Estimates for ideal, clean interfaces

{"formula": "P21/c MoO2(010) on Pm-3m ScRh3(111)", "xc": "ML-estimated r2SCAN+rVV10", "interface separation energy [J/m²]": 2.85}
{"formula": "L12 TmIn3(110) grown on cubic MgS(100)", "xc": "ML-estimated r2SCAN+rVV10", "remark": "this method failed a lab check: work of separation", "interface separation energy [J/m²]": 0.68}
{"formula": "orthorhombic PtGe(001) grown on orthorhombic Ir3Si4(100)", "xc": "ML-estimated r2SCAN+rVV10", "interface separation energy [J/m²]": 3.46}
{"formula": "cubic Rb2S(111) grown on monoclinic Ga4GeO8(201)", "xc": "ML-estimated r2SCAN+rVV10", "interface separation energy [J/m²]": 0.54}
{"formula": "3C-Ag(100) grown on monoclinic TaON(11-1)", "xc": "ML-estimated r2SCAN+rVV10", "remark": "this method failed a lab check: work of separation", "interface separation energy [J/m²]": 1.03}
{"formula": "R-3m B6O(01-12) on Pm-3m PbTiO3(110)", "xc": "ML-estimated r2SCAN+rVV10", "interface separation energy [J/m²]": 2.74}
{"formula": "Pd(001) on Zr-ended Zr2SnC(0001) (211 MAX structure)", "xc": "ML-estimated r2SCAN+rVV10", "remark": "this method has passed no lab check, and failed one on pairs that react", "work of interfacial separation per unit area [J/m²]": 5.39}
{"formula": "A15 W(110) grown on cubic Cu3Au(110)", "xc": "ML-estimated r2SCAN+rVV10", "interface separation energy [J/m²]": 4.39}
{"formula": "face-centered cubic Pt(111) grown on hexagonal close-packed Lu(10-11)", "xc": "ML-estimated r2SCAN+rVV10", "interface separation energy [J/m²]": 5.62}
{"formula": "B2 PrCd(110) grown on hexagonal Hf5Al3N(10-10)", "xc": "ML-estimated r2SCAN+rVV10", "interface separation energy [J/m²]": 2.41}
{"formula": "cubic ZrMo2(100) grown on face-centered cubic Pt(100)", "xc": "ML-estimated r2SCAN+rVV10", "interface separation energy [J/m²]": 5.85}
{"formula": "body-centered cubic Nb(110) grown on cubic LiBr(110)", "xc": "ML-estimated r2SCAN+rVV10", "remark": "this method failed a lab check: work of separation", "interface separation energy [J/m²]": 0.76}
{"formula": "orthorhombic NbB(010) grown on monoclinic InTaO4(110)", "xc": "ML-estimated r2SCAN+rVV10", "remark": "this method failed a lab check: work of separation", "interface separation energy [J/m²]": 2.71}
{"formula": "orthorhombic PbBr2(001) grown on cubic CdTe(111)A", "xc": "ML-estimated r2SCAN+rVV10", "interface separation energy [J/m²]": 0.34}
{"formula": "Ce(111)/MoO3(100)", "xc": "ML-estimated r2SCAN+rVV10", "remark": "this method failed a lab check: a work of adhesion's change between two substrates", "work of interfacial separation per unit area [J/m²]": 4.77}
{"formula": "tetragonal HfSiS(001) grown on simple cubic Po(100)", "xc": "ML-estimated r2SCAN+rVV10", "interface separation energy [J/m²]": 0.46}
{"formula": "P4/nmm SmSF(001) on F-43m GaSb(100)", "xc": "ML-estimated r2SCAN+rVV10", "interface separation energy [J/m²]": 0.36}
{"formula": "Pnma IrSi(101) on I-42d CuGaS2(110)", "xc": "ML-estimated r2SCAN+rVV10", "remark": "this method failed a lab check: work of separation", "interface separation energy [J/m²]": 1.23}
{"formula": "D8m W5Si3(100) grown on monoclinic MgWO4(010)", "xc": "ML-estimated r2SCAN+rVV10", "remark": "this method failed a lab check: work of separation", "interface separation energy [J/m²]": 1.36}
{"formula": "B2 YbIn(110) grown on rhombohedral Ga2O3(01-12)", "xc": "ML-estimated r2SCAN+rVV10", "remark": "this method failed a lab check: work of separation", "interface separation energy [J/m²]": 1.92}
{"formula": "3C-Ag(110) grown on MgCu2-type NdPt2(110)", "xc": "ML-estimated r2SCAN+rVV10", "interface separation energy [J/m²]": 2.28}
{"formula": "Sn(100)/diamond-type C(001)", "xc": "ML-estimated r2SCAN+rVV10", "remark": "this method failed its lab check", "work of interfacial separation per unit area [J/m²]": 1.9}
{"formula": "bcc Cr(100) grown on CsCl-type YbPd(111)", "xc": "ML-estimated r2SCAN+rVV10", "interface separation energy [J/m²]": 2.7}
{"formula": "rhombohedral Sb(01-15) grown on CrSi2-type TaGe2(0001)", "xc": "ML-estimated r2SCAN+rVV10", "interface separation energy [J/m²]": 1.28}
{"formula": "face-centered cubic Al(100) grown on tetragonal NiSi3P4(100)", "xc": "ML-estimated r2SCAN+rVV10", "remark": "this method failed a lab check: work of separation", "interface separation energy [J/m²]": 1.8}
{"formula": "cubic CsCl(110) grown on tetragonal MgSiAs2(101)", "xc": "ML-estimated r2SCAN+rVV10", "interface separation energy [J/m²]": 0.55}
{"formula": "hexagonal Sm(0001) grown on orthorhombic MoGe2(001)", "xc": "ML-estimated r2SCAN+rVV10", "interface separation energy [J/m²]": 3.49}
{"formula": "trigonal Co2AlSi2(01-11) grown on orthorhombic KAuO2(010)", "xc": "ML-estimated r2SCAN+rVV10", "remark": "this method failed a lab check: work of separation", "interface separation energy [J/m²]": 0.36}
{"formula": "cubic spinel ZnAl2S4(110) grown on tetragonal SnO2(110)", "xc": "ML-estimated r2SCAN+rVV10", "interface separation energy [J/m²]": 0.87}
{"formula": "P4/mmm MnPt(001) on Pm-3m CoAl(110)", "xc": "ML-estimated r2SCAN+rVV10", "interface separation energy [J/m²]": 4.11}
{"formula": "Ag(111)/KTaO3(110)", "xc": "ML-estimated r2SCAN+rVV10", "remark": "this method failed a lab check: a work of adhesion's change between two substrates", "work of interfacial separation per unit area [J/m²]": 0.63}
{"formula": "cubic LaZn(111) grown on α-Ti2Se(010)", "xc": "ML-estimated r2SCAN+rVV10", "interface separation energy [J/m²]": 2.29}